These calculated values have been blurred a little, so none is exact.

The approximate r2SCAN result for the segregation energy (from the interior of GaAs) of the lithium interstitial defect at the interface formed by GaAs on the (001) face of germanium (0.78 × 10¹⁴ atoms per square centimeter) is -0.2 eV.
Estimated unrelaxed work of separation for Lu3Ti/a-SiO2 (remark: a learned potential made the glass) (approximate r2SCAN): 4.0 J/m².
In this work, the work of separation for the Sr-terminated cubic perovskite-type SrVO3(001)/Au(001) interface at the approximate r2SCAN+rVV10 level is about 1.12 J/m².
For Zn in place of Ge or Si at the interface of Ge on Si(110) (0.8×10¹⁴ per cm²), the segregation energy (from the interior of Ge) at the approximate r2SCAN level of theory is about 0.11 eV.
Our approximate r2SCAN estimate of the binding energy (positive if they attract) (Ti_Ga(+1) + O_i(-2) → Ti_Ga–O_i(-1)) for Ti on Ga's site next to interstitial O in β-Ga2O3 (C2/m) is 1.58 eV.
In the case of LaRh(010) on a PtP2(100) substrate (remark: this method failed a lab check: a barrier's change between two metals on one substrate), the hole barrier from approximate r2SCAN+rVV10 with HSE06 band edges is 1.01 eV.
For a Σ3(111) grain boundary in Cu with C in hole 2 and C in hole 3 and its roomy atom taken out and its tight atom taken out, in a 2-fold cell, approximate r2SCAN (Ansatz, relaxing) gives the segregation energy per defect as -0.59 eV.
For Cd in place of Al or Ga at the interface of AlAs on GaAs(001) (0.78×10¹⁴ per cm²), the segregation energy (from the interior of AlAs) at the approximate r2SCAN level of theory is about -0.13 eV.
What does approximate r2SCAN (VASP, on a learned potential's structure, cutoff ev: 450, mesh ang: 32, semicore: True) give for the segregation energy per defect of a Σ3(111) grain boundary in Mo with N for its roomy atom? -2.08 eV.
For reference, the approximate r2SCAN activation energy of diffusion for vacancy-mediated rhenium diffusion on the cobalt sublattice in hcp Co is 2.32 eV.
Result for Al on Zn's site next to Al on Zn's site in ZnTe (F-43m), approximate r2SCAN level, binding energy (positive if they attract) (Al_Zn(+1) + Al_Zn(+1) → Al_Zn–Al_Zn(+2)): about -0.34 eV.
Within approximate r2SCAN, the segregation energy at the deepest site for the Pt(Bi) alloy at 600 K comes to -1.25 eV.
The approximate HSE06 transition level below conduction band (+1/-1) for hydrogen in an interstitial position (H_i) in cubic ZnS is 1.0 eV.
